Neural-network predictions for real and hypothetical materials.

With ML-r2SCAN+rVV10, we obtain for a neutral O vacancy (VO) in C2H12N6O6S2Zn [Fdd2] (O-rich limit) an energy of formation of 3.12 eV.
Calculations on a neutral Sm vacancy in Sm2O3 [C2/m] (Sm-rich) with ML-DFT (r2SCAN) yield an energy of formation of 12.88 eV.
Calculations on a neutral N vacancy (VN) in TaTiSc2N4 [P2/m] (N-rich limit) with ML-DFT (r2SCAN) yield an energy of formation of 3.53 eV.
Calculations on a neutral O vacancy (VO) in C14H19BO4 [P21] (O-rich limit) with ML-DFT (r2SCAN) yield an energy of formation of 3.23 eV.
With ML-DFT (r2SCAN), we obtain for a neutral O vacancy (VO) in ZrO [P-62m] (O-rich limit) an energy of formation of 5.99 eV.
With ML-DFT (r2SCAN), we obtain for a neutral Os vacancy (VOs) in Os2RbO8 [P-1] (Os-rich limit) an energy of formation of 4.70 eV.
With ML-DFT (r2SCAN), we obtain for a neutral B vacancy (VB) in Ba3C2B6O16 [P-1] (B-rich limit) an energy of formation of 8.76 eV.
With ML-DFT (r2SCAN), we obtain for a neutral O vacancy (VO) in Bi4PbGe5O18 [P1] (O-rich limit) an energy of formation of 1.39 eV.